{"compound": "Ba2MgPt4In3", "space_group": "P-4m2", "method": "ML-r²SCAN", "44 component of the elastic stiffness tensor in Voigt notation [GPa]": 23.8}
{"compound": "IrZr3Hf3As2", "space_group": "P-62m, #189", "method": "ML-r²SCAN", "44 component of the elastic stiffness tensor in Voigt notation [GPa]": 95.2}
{"compound": "Ga2Ca5Si", "space_group": "I4/mcm, #140", "method": "ML-r²SCAN", "44 component of the elastic stiffness tensor in Voigt notation [GPa]": 29.1}
{"compound": "SrF3", "space_group": "P321, #150", "method": "ML-r²SCAN", "44 component of the elastic stiffness tensor in Voigt notation [GPa]": 23.9}
{"compound": "TaRu2Zn4", "space_group": "Immm", "method": "ML-r²SCAN", "44 component of the elastic stiffness tensor in Voigt notation [GPa]": 82.2}
{"compound": "W2Mo2BiTl2YO16", "space_group": "C2, #5", "method": "ML-r²SCAN", "44 component of the elastic stiffness tensor in Voigt notation [GPa]": 23.3}
{"compound": "RuNb4As", "space_group": "I422, #97", "method": "ML-r²SCAN", "44 component of the elastic stiffness tensor in Voigt notation [GPa]": 86.2}
{"compound": "Sr2AlSbSe5", "space_group": "Cmc21", "method": "ML-r2SCAN+rVV10", "44 component of the elastic stiffness tensor in Voigt notation [GPa]": 18.9}
{"compound": "dicobalt phosphide", "space_group": "P4/nmm, #129", "method": "ML-r²SCAN", "44 component of the elastic stiffness tensor in Voigt notation [GPa]": 90.7}
{"compound": "In4Au3Sr", "space_group": "P4/mmm, #123", "method": "ML-r²SCAN", "44 component of the elastic stiffness tensor in Voigt notation [GPa]": 22.1}
{"compound": "AuPd2Ca2", "space_group": "Immm, #71", "method": "ML-r²SCAN", "44 component of the elastic stiffness tensor in Voigt notation [GPa]": 16.3}
{"compound": "C12H14Br2F4N2Pb", "space_group": "P21/c, #14", "method": "ML-r2SCAN+rVV10", "44 component of the elastic stiffness tensor in Voigt notation [GPa]": 5.1}
{"compound": "TlMn4GeC2", "space_group": "P-6m2, #187", "method": "ML-r²SCAN", "44 component of the elastic stiffness tensor in Voigt notation [GPa]": 65.3}
{"compound": "Sc2La4BaSe4S6", "space_group": "Cmcm, #63", "method": "ML-r2SCAN+rVV10", "44 component of the elastic stiffness tensor in Voigt notation [GPa]": 24.7}
{"compound": "ordered Zr0.25Ti0.75", "space_group": "Pmmn, #59", "method": "ML-r²SCAN", "44 component of the elastic stiffness tensor in Voigt notation [GPa]": 42.4}
{"compound": "PdCoN", "space_group": "P4/mmm, #123", "method": "ML-r²SCAN", "44 component of the elastic stiffness tensor in Voigt notation [GPa]": 33.0}